Task: estimate the ML-DFT-r2SCAN result for the orthorhombic Sr-Cu-Zn compound SrCu2Zn10 (001) surface [Fmmm, no. 69].
Answer: work function 3.53 eV